Values estimated by a neural network for materials that may not exist.

We ran ML-DFT (r2SCAN) on Sn3O3N2 in Cmcm and found that its average electron effective mass is 0.202 m_0. When Zr(0001) on ZrSiO4(101) (zircon structure) is calculated with ML-r2SCAN+rVV10 with HSE06 band edges, the ΦBn is 1.87 eV. We ran ML-r2SCAN with HSE06 band edges on an Al dopant on a Zn site (Al_Zn) in ZnSe (zinc selenide) in F-43m (remark: further charges may be stable) and found that its E(0/+) - E_VBM is 2.40 eV. We ran ML-DFT (r2SCAN) on amorphous SiO2/HfO2 with a mixed-oxide dipole layer (50% Li, 50% Y) (remark: a learned potential made the glass; this method failed a lab check; the HfO2 is largely crystalline) and found that its Vt shift is -0.668 V. When a (101) slab of intermetallic FePdAl in Pnma is calculated with ML-DFT (r2SCAN), the ΔE_H* (r2SCAN) is -0.51 eV. We ran ML-HSE06 + spin-orbit coupling on In0.25Ga0.75As0.8125P0.1875/Zn0.875Mg0.125Se on Si0.125Ge0.875(110) (remark: this method failed a lab check) and found that its valence-band edge of In0.25Ga0.75As0.8125P0.1875 above that of Zn0.875Mg0.125Se is 1.08 eV. We ran ML-DFT (r2SCAN) on a neutral O-site vacancy (V_O) in SrSc2O4 (strontium scandate) in P63/mmc (at the O-rich extreme) and found that its formation enthalpy is 6.79 eV. We ran ML-hybrid DFT (HSE06) on a (011) slab of barium thorium sulfide BaThS3 in Cmcm (from the bulk band edges) and found that its ionization potential is 6.66 eV. We ran ML-r2SCAN with HSE06 band edges on SnP3 deposited on ZnO(0001) (remark: this method failed a lab check) and found that its ΦBn is -0.32 eV. When the Co(0001)/rock salt-type ScN(001) interface is calculated with ML-r2SCAN+rVV10 with HSE06 band edges, the ΦBn is -0.22 eV. When PBrF6 in P21 is calculated with ML-r2SCAN and r2SCAN+rVV10, the clamped-ion dielectric permittivity ε(∞) is 2.18. We ran ML-DFT (r2SCAN) on the Ru impurity in Mo at T = 750 K and found that its Gibbs free energy of grain boundary segregation is -0.93 eV.